Surrogate-model predictions

alpha-Al2O3 (R-3c), Co at an interstitial site in the first coordination shell of the Ga-on-O substitution by ML-estimated HSE06 => energy gain upon Ga_O(+5) + Co_i(+2) → Ga_O–Co_i(+7) -2.32 eV
zinc-blende GaAs (F-43m), Nb on Ga's site next to interstitial H by surrogate HSE06 => binding energy with the Fermi level at the conduction band's bottom 0.59 eV
beta-Si3N4, nearest-neighbour configuration of In occupying one Si site and Zr substituting for Si by ML-HSE06 => pair binding energy for a Fermi level at mid-gap -0.08 eV
cubic ZnTe, Fe on Zn's site next to O on Te's site by ML-HSE06 => binding energy (Fermi level at the conduction band's bottom) 0.26 eV
Cu2O (Pn-3m), substitutional Na on the Cu site as a nearest neighbour of an extra Fe atom between lattice sites by estimated HSE06 => binding energy of the neutral pair 0.09 eV
C-type Sc2O3, Li-on-Sc substitution with substitutional Ca on the Sc site as its nearest neighbour by surrogate HSE06 => energy released by the reaction Ca_Sc(0) + Li_Sc(+1) → Ca_Sc–Li_Sc(+1) 1.04 eV
zinc-blende CdTe (F-43m), complex of a B_Cd substitution and a lithium atom occupying a cadmium site by ML-estimated HSE06 => binding energy (positive if they attract) (between neutral defects) 1.85 eV
diamond-cubic Ge (Fd-3m), nearest-neighbor pair of Zn in place of one Ge atom and substitutional N on the Ge sublattice by estimated HSE06 => defect-pair binding energy for N_Ge(+1) + Zn_Ge(-2) → N_Ge–Zn_Ge(-1) 1.41 eV
3C-SiC, complex of B substituting for C and substitutional Te on the Si sublattice by ML-estimated HSE06 => defect-pair binding energy for B_C(-1) + Te_Si(+2) → B_C–Te_Si(+1) 1.81 eV
β-Ga2O3, nearest-neighbour configuration of Re occupying one Ga site and Be occupying one Ga site by ML-HSE06 => binding energy of the pair in charge state 0 0.51 eV
CuAu-I ordered InGaAs2 (P-4m2), interstitial Mn in the first coordination shell of one Sn atom in place of a host In atom, an ordered alloy by ML-estimated HSE06 => binding energy at E_F = the conduction band's bottom 0.07 eV
zinc-blende InP, Cd-on-In substitution adjacent to an interstitial Ni atom by ML-estimated HSE06 => reaction energy gain for Cd_In(-1) + Ni_i(+2) → Cd_In–Ni_i(+1) 0.87 eV
monoclinic HfO2, nearest-neighbour configuration of the Hf vacancy and substitutional La on the Hf site by ML-predicted HSE06 => complex binding energy for total charge -5 -0.21 eV
hexagonal BN, C_B substitution next to Na on the B site by surrogate HSE06 => pair binding energy for a Fermi level at the valence band's top 1.25 eV
molybdenite (MoS2) (P63/mmc), Ge atom occupying a Mo site paired with Y at a Mo site by ML-estimated HSE06 => neutral binding energy 0.39 eV
wurtzite AlN (P63mc), Sn substituting for Al in the first coordination shell of W on the Al sublattice by ML-predicted HSE06 => binding energy for E_F pinned at mid-gap -0.39 eV
wurtzite GaN, one Cr atom in an interstitial position in the first coordination shell of the Sn_Ga substitutional defect by surrogate HSE06 => fixed-charge binding energy for Sn_Ga(+1) + Cr_i(+3) → Sn_Ga–Cr_i(+4) -1.65 eV
cubic In2O3, complex of In-site Si and a vanadium interstitial defect by ML-predicted HSE06 => binding energy (positive if bound) for Fermi level at the host's own trapped hole's level -0.08 eV
rock-salt MgO, complex of phosphorus at an oxygen site and zinc at a magnesium site by surrogate HSE06 => complex binding energy, P_O(+3) + Zn_Mg(+1) → P_O–Zn_Mg(+4) 0.87 eV
diamond cubic Si (Fd-3m), Ag on the Si sublattice and an extra Mn atom between lattice sites side by side by ML-estimated HSE06 => neutral complex dissociation energy 2.03 eV
anatase TiO2 (I41/amd), Hf on Ti's site next to Se on O's site by surrogate HSE06 => binding energy (positive if they attract) (Hf_Ti(0) + Se_O(+4) → Hf_Ti–Se_O(+4)) -0.1 eV
monoclinic ZrO2, Cu_Zr-O_i pair by estimated HSE06 => binding energy (positive if they attract) (Cu_Zr(0) + O_i(0) → Cu_Zr–O_i(0)) 1.44 eV
crystalline InGaZnO4, with Ga and Zn ordered in rows, Na atom occupying a Ga site paired with interstitial Li by ML-predicted HSE06 => defect-pair binding energy for Na_Ga(0) + Li_i(+1) → Na_Ga–Li_i(+1) 0.42 eV
rutile SnO2, nearest-neighbor pair of an extra, interstitial Ni atom and an extra, interstitial H atom by ML-HSE06 => binding energy (positive if they attract) (Fermi level at mid-gap) -0.61 eV